# Properties predicted by machine learning for known or invented materials (not calculations)

Task: estimate the ML-HSE06 with spin–orbit coupling result for In0.25Ga0.75As/AlAs on GaAs(110) (remark: this method failed a lab check).
Answer: barrier height for electrons going from In0.25Ga0.75As to AlAs 0.28 eV

Q: What does ML-HSE06 with spin–orbit coupling give for an InxGa1−xAs (x = 0.3125)/In0.9375Al0.0625As0.6875Sb0.3125 heterostructure (substrate: ZnSe0.75Te0.25(110)) (remark: this method failed a lab check)?
A: The barrier height for electrons going from In0.3125Ga0.6875As to In0.9375Al0.0625As0.6875Sb0.3125 is -0.04 eV.